glassy Sn₀.₃₁Zn₀.₃In₀.₂₁Hf₀.₁₈O₁.₅₉₅ / ML-r2SCAN+rVV10 (remark: a learned potential made the glass) / density: 7.0 g/cm^3
AlZn₂Zr₃ (P4/mmm) / ML-r2SCAN / estimated energy band gap: 0.0 eV
Sn₆Cr₄Zn₂Sc (Cmmm) / ML-r2SCAN / bulk modulus B: 74 GPa
Al₂Cu₂SeS₃ (C2), Cr_Cu center / ML-HSE06 (remark: further charges may be stable) / donor level (1+/0) above E_v: 1.0 eV